Estimated by a model fitted to DFT

Task: estimate the surrogate r2SCAN+rVV10 result for Zn(0001) grown on Hf3Si2(100).
Answer: work of separation W_sep 2.91 J/m2

Q: What does surrogate r2SCAN+rVV10 give for SrRuO3(010) grown on LaH2(110)?
A: The work of separation W_sep is 3.81 J/m2.